Estimates, from a fitted model

Columns: ML-estimated static dielectric constant; ML-estimated bulk modulus K [gigapascals]; ML-estimated Debye temperature Θ_D [K]
Cr$_{3}$Co$_{4}$O$_{10}$ 12.6, 173, 506
La$_{1.51}$Y$_{0.49}$O$_{3}$ 17.6, 123, 373
PtBr 8.3, 29.7, 128
DyNbSnO6 (Pnma) 21.3, 165, 466
Mo$_{2}$MnDy$_{2}$SrO$_{11}$ 16.3, 117, 390
Ca$_{2}$AsBrO$_{4}$ 9.1, 63, 358
NbZrHoO$_{6}$ 24.3, 160, 469
BiB$_{3}$S$_{6}$ 12.5, 20.3, 227
CaZn$_{0.828}$Cd$_{0.092}$Al$_{0.16}$Si$_{1.92}$O$_{6}$ 8.7, 115, 571
NbTiHoO$_{6}$ 25.6, 158, 481
Eu$_{2}$Ge$_{2}$O$_{7}$ 11.7, 123, 386
Pb$_{0.9}$Si$_{0.1}$Te 336, 39.9, 167
Ba2YNbCe0.0147Dy0.0013O6.032 42.9, 145, 456
Ag$_{2}$GeI$_{6}$O$_{18}$ 10.6, 34.6, 228
AlKSe$_{2}$ 7.9, 21.9, 191
Nd$_{2}$Zr$_{3}$Mo$_{6.3}$W$_{2.7}$O$_{36}$ 12.4, 65, 335